Approximate values from a learned model for possibly hypothetical materials (not simulated directly):

We ran ML-r2SCAN with HSE06 band edges on N on the Sc site in ScSiO2N [#185] (growth conditions most conducive to defect formation) (remark: further charges may be stable) and found that its defect formation energy E^f for a mid-gap Fermi level is 7.12 eV.
When La on the Hg site in Sn2BeHgP4 [#82] (growth conditions most conducive to defect formation) is calculated with ML-r2SCAN with HSE06 band edges (remark: further charges may be stable), the defect formation energy E^f for a mid-gap Fermi level is 2.27 eV.
We ran ML-r2SCAN+rVV10 with HSE06 band edges on an interstitial H atom in BaLiAs [#187] (growth conditions most conducive to defect formation) (remark: further charges may be stable) and found that its defect formation energy E^f for a mid-gap Fermi level is 0.80 eV.
When an interstitial Br atom in B4C [#8] is calculated with an ML model of the study of a defect (r2SCAN, against HSE06's band edges) (remark: further charges may be stable), the formation energy of the defect with the Fermi level at mid-gap, under growth conditions that favour it is 8.67 eV.
We ran ML-r2SCAN with HSE06 band edges on Si on the Be site in Be2Si2Sb3P [#5] (growth conditions most conducive to defect formation) (remark: further charges may be stable) and found that its defect formation energy E^f for a mid-gap Fermi level is 1.47 eV.
We ran ML-r2SCAN with HSE06 band edges on O on the P site in ZnCaSi2SbP5 [#1] (growth conditions most conducive to defect formation) (remark: further charges may be stable) and found that its defect formation energy E^f for a mid-gap Fermi level is 1.68 eV.
We ran an ML model of the study of a defect (r2SCAN+rVV10, against HSE06's band edges) on Co on the Mg site in ZnMg2SeS2 [#36] (remark: further charges may be stable) and found that its formation energy of the defect with the Fermi level at mid-gap, under growth conditions that favour it is 0.22 eV.
When O on the N site in Mn2ON2 [#1] is calculated with an ML model of the study of a defect (r2SCAN, against HSE06's band edges) (remark: further charges may be stable), the formation energy of the defect with the Fermi level at mid-gap, under growth conditions that favour it is 0.21 eV.